Neural-network predictions for possibly hypothetical materials (not first-principles results)

## AlSb(110) with an IrGa overlayer
ML-DFT (r2SCAN) results
interfacial energy σ: 0.20 J m⁻²

## β-Ga2O3(001) with a Zr5Si3 overlayer
ML-DFT (r2SCAN) results
interfacial energy σ: -1.99 J m⁻²

## ZnO(0001) with a WB2 overlayer
ML-DFT (r2SCAN) results
interfacial energy σ: 0.17 J m⁻²

## AlGaN2(0001) with a BeCo overlayer
ML-DFT (r2SCAN) results
interfacial energy σ: 0.90 J m⁻²

## In2AsP(001) with a Rh2Si overlayer
ML-DFT (r2SCAN) results
interfacial energy σ: 0.89 J m⁻²

## Au3In on GaSb(110)
ML-DFT (r2SCAN) results
interfacial energy σ: 0.34 J m⁻²

## GaSb(001) with an YPt2 overlayer
ML-DFT (r2SCAN) results
interfacial energy σ: 0.32 J m⁻²

## CdSe(10-10) with a LaIr5 overlayer
ML-DFT (r2SCAN) results
interfacial energy σ: -0.60 J m⁻²

## β-Ga2O3(100) with a Ti2AlN overlayer
ML-DFT (r2SCAN) results
interfacial energy σ: -3.55 J m⁻²

## SiGe(001) with a Pt3Zn overlayer
ML-DFT (r2SCAN) results
interfacial energy σ: -1.29 J m⁻²

## PtSn4 on AlGaSb2(001)
ML-DFT (r2SCAN) results
interfacial energy σ: 0.45 J m⁻²

## InGaAs2(110) with a TiPt3 overlayer
ML-DFT (r2SCAN) results
interfacial energy σ: 0.77 J m⁻²